Crystal & Symmetry & Theory & ρ(300 K) [μΩ·cm] \\
\hline
Tl3Ag4AuS8 & I-4m2 & ML-r2SCAN & 84 \\